Estimated by a model fitted to DFT

{"compound": "CoSn₂(101)/cubic CdSe(110) interface", "method": "surrogate r2SCAN+rVV10", "remark": "this method failed a lab check: work of separation", "work of separation (WoS) [J m⁻²]": 0.56}
{"compound": "Pm-3m SrHg(110) on Pnma GdScO3(100)", "method": "surrogate r2SCAN+rVV10", "remark": "this method failed a lab check: work of separation", "work of separation (WoS) [J m⁻²]": 1.23}
{"compound": "Fdd2 Y3Ge5(010) on P-3m1 Ta2C(01-11)", "method": "surrogate r2SCAN+rVV10", "work of separation (WoS) [J m⁻²]": 2.42}
{"compound": "BaWO₄(101)/ThSiO₄(110) interface", "method": "surrogate r2SCAN+rVV10", "work of separation (WoS) [J m⁻²]": 0.96}
{"compound": "Pt(110)/Re(0001) interface", "method": "surrogate r2SCAN+rVV10", "work of separation (WoS) [J m⁻²]": 4.61}
{"compound": "Co₂FeSi(110)/bcc W(110) interface", "method": "surrogate r2SCAN+rVV10", "work of separation (WoS) [J m⁻²]": 5.03}
{"compound": "Fm-3m LaSe(100) on P4/mmm BaNb4O6(001)", "method": "surrogate r2SCAN+rVV10", "work of separation (WoS) [J m⁻²]": 2.23}
{"compound": "P-3m1 Co2AlSi2(0001) on Fm-3m Rh2P(111)", "method": "surrogate r2SCAN+rVV10", "work of separation (WoS) [J m⁻²]": 3.68}
{"compound": "Ag₃Sn(100)/V₃Ge(110) interface", "method": "surrogate r2SCAN+rVV10", "work of separation (WoS) [J m⁻²]": 3.06}
{"compound": "NiAs(10-10)/Sr₂Nb₂O₇(010) interface", "method": "surrogate r2SCAN+rVV10", "remark": "this method failed a lab check: work of separation", "work of separation (WoS) [J m⁻²]": 0.31}
{"compound": "Cr₅B₃(112)/AlB2-type YSi₂(10-10) interface", "method": "surrogate r2SCAN+rVV10", "work of separation (WoS) [J m⁻²]": 3.72}
{"compound": "BaMoO₃(100)/NiAl(111) interface", "method": "surrogate r2SCAN+rVV10", "work of separation (WoS) [J m⁻²]": 2.34}
{"compound": "PtIn₂(110)/hexagonal C(0001) interface", "method": "surrogate r2SCAN+rVV10", "work of separation (WoS) [J m⁻²]": 0.34}
{"compound": "LiPb(10-11)/Ru₂Si(010) interface", "method": "surrogate r2SCAN+rVV10", "work of separation (WoS) [J m⁻²]": 2.12}
{"compound": "Pd₂B(010)/Pd₁₆S₇(110) interface", "method": "surrogate r2SCAN+rVV10", "work of separation (WoS) [J m⁻²]": 3.07}
{"compound": "YB₆(110)/Ti₃InN(111) interface", "method": "surrogate r2SCAN+rVV10", "work of separation (WoS) [J m⁻²]": 3.63}
{"compound": "I4/mcm Co2B(110) on Pmn21 Cu2ZnSiS4(010)", "method": "surrogate r2SCAN+rVV10", "remark": "this method failed a lab check: work of separation", "work of separation (WoS) [J m⁻²]": 1.75}
{"compound": "Cs₂PtCl₆(111)/Sr₂NI(0001) interface", "method": "surrogate r2SCAN+rVV10", "work of separation (WoS) [J m⁻²]": 0.14}
{"compound": "YF₃(111)–CuZn(110) interface", "method": "surrogate r2SCAN+rVV10", "remark": "this method failed a lab check: a work of adhesion's change between two substrates", "interfacial cleavage energy [J m⁻²]": 0.46}
{"compound": "P63/mmc NiAs(10-10) on Fm-3m Ni(110)", "method": "surrogate r2SCAN+rVV10", "work of separation (WoS) [J m⁻²]": 3.58}
{"compound": "RuO₂(110)/KI(100) interface", "method": "surrogate r2SCAN+rVV10", "remark": "this method failed a lab check: work of separation", "work of separation (WoS) [J m⁻²]": 0.59}
{"compound": "Nb₃B₄(101)/InTe(100) interface", "method": "surrogate r2SCAN+rVV10", "work of separation (WoS) [J m⁻²]": 2.13}
{"compound": "Sb₂Te(0001)/ScAl₃(111) interface", "method": "surrogate r2SCAN+rVV10", "work of separation (WoS) [J m⁻²]": 0.92}
{"compound": "LuRh₂(110)/Mo₃Te₄(01-12) interface", "method": "surrogate r2SCAN+rVV10", "work of separation (WoS) [J m⁻²]": 1.87}